ScSeCl (space group Pmmn) by ML-r²SCAN+rVV10 → static εr 12.9
NaGe (space group P21/c) by ML-r2SCAN → static εr 16.4
Cu2CaF6 (space group P42/mnm) by ML-r2SCAN → static εr 7.0
Sn2SiS4 (space group Pnma) by ML-r2SCAN → static εr 26.6
Zn2Fe2O5 (space group R3m) by ML-r2SCAN → static εr 16.9
AuVO4 (space group C2/c) by ML-r2SCAN → static εr 7.1
LiIn2AsSe2 (space group I-4m2) by ML-r²SCAN+rVV10 → static εr 10.2
EuDy2O4I (space group P4/mmm) by ML-r²SCAN and HSE06 → static εr 16.5
Ta2MnCoGeF18 (space group P-1) by ML-r²SCAN+U and HSE06 → static εr 6.24
LaScGa4O9 (space group P4_2/nmc) by ML-r2SCAN → static εr 20.2
MnPS3 (space group C2/m) by ML-PBEsol+U → static εr 9.4
KLiPrLuO4 (space group I4_1/amd) by ML-r2SCAN → static εr 17.9
MgGeAsP (space group I2_12_12_1) by ML-r²SCAN and r²SCAN+rVV10 → static εr 11.2
AgVP2Se6 (space group P1) by ML-r²SCAN+rVV10 and HSE06 → static εr 11.8
Sr2ZnWO6 (space group I4/m) by ML-r²SCAN+U and HSE06 → static εr 27.1
Al3Fe4Cu6Rh3O18 (space group C2/m) by ML-r²SCAN+U and HSE06 → static εr 11.6
MnVO(PO4) (space group P-1) by ML-r²SCAN+U and HSE06 → static εr 11.6
orthorhombic NdFeO3 by ML-r²SCAN+U and HSE06 → static εr 24.9
PbMn2O6 (space group P-31m) by ML-r2SCAN → static εr 20.5
BeYAgSe2S (space group Cmcm) by ML-r²SCAN and r²SCAN+rVV10 → static εr 14.4
CaTcSbO6 (space group Cm) by ML-r²SCAN+U and HSE06 → static εr 13.3
Sc2GeS5 (space group P63/mmc) by ML-r²SCAN and r²SCAN+rVV10 → static εr 12.3
KAg3Se2 (space group C2/m) by ML-r2SCAN → static εr 16.2
C15H18O2S (space group P2_1) by ML-HSE06 → static εr 3.62
Li3InAl2Se6 (space group I-4) by ML-r²SCAN and r²SCAN+rVV10 → static εr 7.5
RbUMn2P2O11 (space group P1) by ML-r²SCAN+U and HSE06 → static εr 9.7
NdTaO4 (space group P2) by ML-r²SCAN+rVV10 → static εr 22.0
Cs2VO2(OH) (space group Pnma) by ML-r2SCAN → static εr 8.2
BeSnN2 (space group P21) by ML-r2SCAN → static εr 12.4
NaNdO2 (space group R-3m) by ML-r2SCAN → static εr 17.2
Sr4GaNbO8 (space group P2_1/c) by ML-r2SCAN → static εr 24.0
In3PS3 (space group Cm) by ML-r²SCAN and r²SCAN+rVV10 → static εr 12.1